Properties predicted by machine learning for materials that may not exist (not simulated directly):

ML-r²SCAN+rVV10 predicts that orthorhombic Cs$_{3}$K$_{2}$In$_{4}$Sb$_{5}$Pd$_{6}$ (space group No. 38) has a formation energy per atom including spin-orbit coupling of -0.53 eV atom⁻¹.